# Values estimated by a neural network (not calculations)

Compound; Symmetry; Theory; CBM effective mass [m₀]
Al5Bi3O12; Ia-3d, #230; ML-r2SCAN meta-GGA; 2.29
La3SbTe3Mo9O12; R-3, #148; ML-r2SCAN meta-GGA; 2.9
Al5Lu2GdO12; I-42d, #122; ML-r2SCAN+rVV10; 3.6
Cs5ICl4; C2/m; ML-r2SCAN+rVV10; 0.43